Machine-learning estimates, not calculations

ML-predicted r2SCAN+rVV10 gives rhombohedral Ni₃S₂(101̄1) on cubic CoGa(110) a work of separation of 1.91 J/m².

ML-predicted r2SCAN+rVV10 predicts that cubic TiC(100) on hexagonal NbAu₂(101̄1) has a work of separation of 2.3 J/m².

ML-predicted r2SCAN+rVV10 gives Pm-3m VTc(100) on Pmmm KAuO2(001) (remark: this method failed a lab check: work of separation) a work of separation of 0.39 J/m².

ML-predicted r2SCAN+rVV10 gives CuPd(110) on Sr-ended SrHfO3(101) (orthorhombic perovskite structure) (remark: this method failed a lab check: a work of adhesion's change between two substrates) a work of separation of 1.43 J/m².